About these data: all values are estimated by a machine-learned model of the named method and are neither calculated nor measured. Some random noise has been added.

Using estimated r2SCAN+rVV10, we find that the work of separation (relaxed separated slabs minus the joined interface, per unit area, with the impurity on its preferred side) for the Ru(0001)/LiTaO3(10-10) (lithium niobate structure) junction incorporating 1.1e15 B atoms per square centimetre (remark: this method failed a lab check: a work of adhesion's change between two substrates) is 2.0 J/m2.
System: a layer of Al(001) on a substrate of molybdenum disilicide-type MoSi2(001) with 4.3 atoms of H per square nanometre sandwiched between them (remark: not checked against measurements); functional: estimated r2SCAN; relaxed work of separation (cost per unit area of detaching the film, with the impurity on the more favourable face): about 1.6 J/m².
Our estimated r2SCAN+rVV10 estimate of the relaxed film-substrate work of separation for Tl(0001) bonded to rock salt-type ZrC(001) with N impurities at 1.3e15 cm⁻² in between (remark: this method has passed no lab check, and failed one on pairs that react) is about 0.9 J/m2.
The estimated r2SCAN number for the work of separation (relaxed, with the impurity staying on whichever surface gives the lower energy) of polar orthorhombic hafnia-type HfO2(210) covered first with F at an areal density of 8.8 nm^-2 and then with Pd(111) (remark: not checked against measurements) is 1.1 J/m².
With estimated r2SCAN, the work of separation (relaxed, with the impurity staying on whichever surface gives the lower energy) for the Rh(001)/MgGa2O4(001) (spinel structure) junction incorporating S at 13.0 atoms per nm² (remark: not checked against measurements) is 0.01 J/m2.
According to estimated r2SCAN, the work of separation after relaxation for SrMoO3(110) (cubic perovskite structure) coated with W(110), with 9.0 atoms/nm² of S at the boundary (remark: not checked against measurements) equals 0.59 J/m2.
Based on estimated r2SCAN+rVV10, the relaxed adhesion energy (work per area to split the interface, minimized over which surface keeps the impurity) for the Ni(111)/rutile-type RuO2(100) junction incorporating a sheet density of 1.3e15 S atoms per cm² (remark: this method has passed no lab check, and failed one on pairs that react) is estimated at 0.54 J/m².
With estimated r2SCAN+rVV10, the relaxed interfacial work of separation for the interface between In(101) and MoSi-ended Mo3Si(001) (A15 structure) containing 0.50 ML of Cl (remark: this method has passed no lab check, and failed one on pairs that react) is 0.89 J/m2.
The short answer is that the estimated r2SCAN+rVV10 relaxed film-substrate work of separation for the Cu3Au(111)/rutile-type IrO2(110) interface after the addition of F at an areal density of 2.5 nm^-2 (remark: this method has passed no lab check, and failed one on pairs that react) is 2.0 J/m².
Based on estimated r2SCAN, the work of adhesion (energy per area to part the interface into relaxed surfaces, leaving the impurity where the energy is lower) for Cr(110) on NbN(110) (rock salt structure) with O at a dose of 7.3e14 cm^-2 trapped beneath the film (remark: not checked against measurements) is estimated at about 1.94 J/m².
[estimated r2SCAN] The interfacial work of separation (both surfaces relaxed, impurity retained by the one that binds it more strongly) for a film of Ti(0001) on Bi2O3(-101) (bismite structure) with 6.6 atoms of F per square nanometre at the interface (remark: not checked against measurements) is about 2.99 J/m2.
The estimated r2SCAN+rVV10 number for the relaxed separation energy per unit area of Rh(111) on β-gallia-type Ga2O3(010) with H at a coverage of 0.57 ML where the two meet (remark: this method failed a lab check: a work of adhesion's change between two substrates) is about 1.5 J/m2.
Question: For a film of Ni(001) on TiN(001) (rock salt structure) with 5.0 Cl atoms per square nanometre at the interface (remark: not checked against measurements), what is the relaxed adhesion energy (work per area to split the interface, minimized over which surface keeps the impurity) in estimated r2SCAN? Answer: about 0.3 J/m².
